Estimates from a network trained on simulations for real and hypothetical materials (not first-principles results)

| Crystal | Symmetry | Method | Interband ε2 (1.25 eV) |
|---|---|---|---|
| Ti5B2Se | I4/mcm | ML-r2SCAN | 25.8 |
| In2Nb2La2GeC | P4/mmm | ML-r2SCAN | 28.3 |
| NbBa2P2 | P-3m1 | ML-r2SCAN+rVV10 | 8.0 |
| Sc2Mg2Cd2SnZn | P-4m2 | ML-r2SCAN | 26.1 |
| Ba4Bi5Si2 | Cmcm | ML-r2SCAN | 16.4 |
| Rh2P | Pnma | ML-r2SCAN | 25.6 |
| Cu4La2SrSi4 | Immm | ML-r2SCAN | 19.7 |
| RhPd2Mo6Re3Y6 | P63/mmc | ML-r2SCAN | 40.7 |
| RhCr2 | Fd-3m | ML-r2SCAN | 55.4 |
| SrCr3 | Cmmm | ML-r2SCAN+rVV10 | 18.4 |
| Sr2Au8Mg | C2/m | ML-r2SCAN | 27.8 |
| Rh4Nb3Zr | Pmmm | ML-r2SCAN | 31.8 |
| HfCo2NiC | P4/mmm | ML-r2SCAN | 19.1 |
| In6Ag3Sr2 | P-62m | ML-r2SCAN | 35.3 |
| Re2GaV | Ima2 | ML-r2SCAN+rVV10 | 30.7 |
| GaMnTa4 | P4/mmm | ML-r2SCAN | 34.3 |
| Sn2Cu3Zn3Ca4 | Cm | ML-r2SCAN | 27.2 |
| PtNi4Mo | F-43m | ML-r2SCAN | 62 |
| IrCuCa3Ba3 | Ima2 | ML-r2SCAN | 19.5 |
| AlCo8 | I4/mmm | ML-r2SCAN | 32.0 |
| Au2Sn3V10C5 | C2/m | ML-r2SCAN | 35.4 |
| ZrNiSi | Pnma | ML-r2SCAN | 33.5 |
| Ga2Zn3Ag8 | P2/m | ML-r2SCAN | 31.0 |
| Ti2Zr2Hf4N9 | Immm | ML-r2SCAN | 7.3 |
| Ta13Th3Ge6 | Amm2 | ML-r2SCAN | 31.8 |
| In2Nb2Ti4TmTe | Cm | ML-r2SCAN | 30.5 |
| AgY2Au4Zn | P-31c | ML-r2SCAN | 25.0 |
| Ag4Ca2Sr3 | C2/m | ML-r2SCAN | 19.2 |
| Y3RhAg2Sn3 | P-62m | ML-r2SCAN | 21.8 |
| TaTi2Mg | P4/mmm | ML-r2SCAN | 31.3 |
| SrAs2 | Pnma | ML-r2SCAN | 5.52 |
| Sn2Ga2Tb10Te11 | Pbam | ML-r2SCAN+rVV10 | 7.1 |